Machine-learning estimates for real and hypothetical materials:

With ML-r²SCAN+U, we obtain for Ge2MnO6Zn in P2_1/c, No. 14 an electron effective mass m* of 0.3 mₑ.
Calculations on Ag2KS4Sb in P3_221, No. 154 with ML-r²SCAN+rVV10 yield an electron effective mass m* of 0.3 mₑ.
Calculations on AgF2O2V in P2_1/m, No. 11 with ML-r²SCAN yield an electron effective mass m* of 3 mₑ.
Calculations on EuAlTeO6 in P312 with ML-r²SCAN yield an electron effective mass m* of 12 mₑ.
Calculations on the calcium silver tin chloride CaAg2SnCl6 in R-3, No. 148 with ML-r²SCAN+rVV10 yield an electron effective mass m* of 0.8 mₑ.
Calculations on BeCs2GeTe4 in Fddd, No. 70 with ML-r²SCAN+rVV10 yield an electron effective mass m* of 0.7 mₑ.
With ML-r²SCAN+U, we obtain for Ba4CrMn2O11Sb in P6_3/mmc, No. 194 an electron effective mass m* of 6 mₑ.
Calculations on GeO7Ta2 in Pnna, No. 52 with ML-r²SCAN yield an electron effective mass m* of 0.9 mₑ.